{"compound": "Nb1 Sc3 V8", "space_group": "No. 1", "method": "ML-DFT-r2SCAN", "T_Debye [K]": 261}
{"compound": "Mg2 Ru1 Sc6", "space_group": "No. 189", "method": "ML-DFT-r2SCAN", "T_Debye [K]": 319}
{"compound": "Ag2 In1 Mg9", "space_group": "No. 123", "method": "ML-DFT-r2SCAN", "T_Debye [K]": 302}
{"compound": "SrFe5Pd2", "space_group": "Immm", "method": "ML-DFT-r2SCAN", "T_Debye [K]": 307}
{"compound": "Zr3Co2RhIn3", "space_group": "P-62m", "method": "ML-DFT-r2SCAN", "T_Debye [K]": 323}
{"compound": "In1 La6 Se1", "space_group": "No. 123", "method": "ML-DFT-r2SCAN", "T_Debye [K]": 188}
{"compound": "La1 P1 S4", "space_group": "No. 14", "method": "ML-r2SCAN+rVV10", "T_Debye [K]": 240}
{"compound": "Ba1 Ni2 Sb2 Zr1", "space_group": "No. 122", "method": "ML-DFT-r2SCAN", "T_Debye [K]": 298}
{"compound": "Ca2 Ge1 Ir3", "space_group": "No. 194", "method": "ML-DFT-r2SCAN", "T_Debye [K]": 294}
{"compound": "In1 Pd2 Sn2", "space_group": "No. 139", "method": "ML-DFT-r2SCAN", "T_Debye [K]": 172}
{"compound": "Pu1 Tl3", "space_group": "No. 221", "method": "ML-DFT-r2SCAN", "T_Debye [K]": 139}
{"compound": "Zr2VInPt11Rh", "space_group": "P1", "method": "ML-DFT-r2SCAN", "T_Debye [K]": 303}